Compound, Space group, Case, Functional, Remark, Result
Na3Sr8Pu3Se5S9, "R3m, #160", "neutral Se-site vacancy, Se-rich", ML-r²SCAN+rVV10, -, E_f 4.7 eV
WPd2Au, "P4/mmm, #123", -, ML-r2SCAN, -, predicted bandgap 0.0 eV
melt-quenched amorphous Al2O3-doped Lu2O3 (17 mol% Al2O3), -, -, ML-r2SCAN, a learned potential made the glass, static dielectric constant ε0 14
Sm on 4H-SiC(0001), -, -, ML-r2SCAN, -, interfacial energy γ 0.9 J m-2
"tetragonal CdZnTe2(100) [zincblende (110)]/tetragonal GeO2(100) heterointerface, fit 2", -, -, ML-r²SCAN+rVV10 with HSE06 band edges, -, hole barrier from CdZnTe2 into GeO2 3.4 eV
melt-quenched amorphous Sb39Se35Te26, -, -, ML-r²SCAN+rVV10, a learned potential made the glass, mass density ρm 5.5 g/cm3
V4WMo4, "I4/mmm, #139", -, ML-r2SCAN, -, bulk modulus K 246 GPa
bct In(001) deposited on tetragonal TiAl3(001), -, -, ML-r²SCAN+rVV10, this method failed a lab check, interface separation energy 2.2 J m-2
Ba2ScRu2 (301), "P4/mbm, #127", -, ML-r2SCAN, -, work function 2.2 eV
Sc2O2Se, P63/mmc, "neutral Se vacancy, Se-rich", ML-r2SCAN, -, E_f 3.9 eV
Ti(11-20)/1L MoSe2, -, -, ML-r²SCAN+rVV10, -, work per unit area to rigidly separate the interface 3.3 J m-2
YFe6Al6 (010), "Immm, #71", -, "ML-BEEF-vdW, on RPBE's structures", -, BEEF-vdW hydrogen adsorption energy E_ads -0.6 eV
Ir(111)/β-silicon nitride-type Si3N4(10−10), -, -, ML-r²SCAN+rVV10 with HSE06 band edges, -, Schottky barrier to the conduction band 4.0 eV
KNiRhF5, "Imma, #74", -, ML-r²SCAN+U, -, predicted bandgap 0.5 eV
"Ba0.5Ca0.5TiO3/YScO3 interface, strained to SrTiO3 (001)", -, -, an ML model of a dielectric-dependent hybrid + SOC, this method failed a lab check, electron barrier from Ba0.5Ca0.5TiO3 into YScO3 3.3 eV
hexagonal LaZn5(10-10) deposited on t-HfO2(001), -, -, ML-r²SCAN+rVV10, this method failed a lab check, interface separation energy 1.4 J m-2
NiPdPtIn, "F-43m, #216", -, ML-r2SCAN, -, bulk modulus K 177 GPa
Sc4Mg9N3, "R-3m, #166", "neutral N-site vacancy, N-rich", ML-r2SCAN, -, E_f 4.3 eV
melt-quenched amorphous SiO2/ZrO2-doped HfO2 (13 mol% SiO2 and 10 mol% ZrO2), -, -, ML-r²SCAN+rVV10, a learned potential made the glass, modulus of elasticity 138 GPa
InGeS3 (2-1-15), "P-31m, #162", from the bulk band edges, ML-HSE06, -, ionization potential (IP) 6.6 eV
K4AlSe3, "C2/m, #12", "neutral K-site vacancy, K-rich", ML-r²SCAN+rVV10, -, E_f 1.7 eV
MgTiN2 (11-20), "R-3, #148", -, ML-r2SCAN, -, ΔE_ads(OH) at the r²SCAN level -0.5 eV
Hf3Ta2C5 (10-10), "R-3m, #166", -, ML-r2SCAN, -, meta-GGA (r2SCAN) adsorption energy for *H -0.9 eV
"β-Al1.25In0.5Ga0.25O3/β-Al0.75Ga1.25O3 interface, strained to β-Al0.5In0.25Ga1.25O3 (001)", -, -, an ML model of a dielectric-dependent hybrid + SOC, this method failed a lab check, hole barrier from β-Al1.25In0.5Ga0.25O3 into β-Al0.75Ga1.25O3 -0.1 eV
Na5WO2(HSO4)(SO4)3·H2O, "P-1, #2", -, ML-HSE06, -, predicted bandgap 5.2 eV
BiCoMn2O6, "P2_1/c, #14", -, ML-r²SCAN+U, -, average electron effective mass 1.8 mₑ
ordered Mg0.5Zn0.5GeP2, "I-4, #82", -, "ML-HSE06 with spin-orbit coupling where it matters, averaged at 300 K, over all directions", -, avg. mh* at the HSE06 level 0.5 mₑ
K3La(VO4)2, P21, (10-1) surface, ML-r2SCAN, -, E_surf 0.5 J m-2
KNaAg2Te2, C2/m, Y on Ag's site, ML-DD-RSH-CAM, further charges may be stable, (0/-1) acceptor level above the valence band 1.7 eV
In2PaBr6, "P2_1/c, #14", -, ML-HSE06, -, predicted bandgap 3.1 eV
Mg3Ni5Te4Pt16, "P-3m1, #164", -, ML-r2SCAN, -, plasma frequency 3.0 eV
Fe(100)/1L h-BN, -, -, ML-r²SCAN+rVV10, -, work per unit area to rigidly separate the interface 0.8 J m-2